Machine-learning estimates, not calculations

According to estimated r2SCAN+rVV10, K3Sb(10-10)/InAs(110) has an ideal work of separation of 0.52 J/m². At the estimated r2SCAN+rVV10 level, YGe(010)/NaHF2(01-12) (remark: this method failed a lab check: work of separation) shows an ideal work of separation of 0.62 J/m². According to estimated r2SCAN+rVV10, AlInP2(100) [zincblende (110)]/Ag5SbS4(010) has an ideal work of separation of 0.9 J/m². At the estimated r2SCAN+rVV10 level, F-43m BP(110) on Cc Ga2Se3(010) shows an ideal work of separation of 0.92 J/m². At the estimated r2SCAN+rVV10 level, MgAu(110)/Re(10-10) shows an ideal work of separation of 3.03 J/m². At the estimated r2SCAN+rVV10 level, V5Si3(100)/AgLaOS(001) (remark: this method failed a lab check: work of separation) shows an ideal work of separation of 2.88 J/m². According to estimated r2SCAN+rVV10, Fd-3m LuIr2(110) on I4/mmm TiGa3(112) has an ideal work of separation of 3.99 J/m². At the estimated r2SCAN+rVV10 level, Pm-3m LaSn3(100) on Fm-3m ZrN(100) shows an ideal work of separation of 2.14 J/m².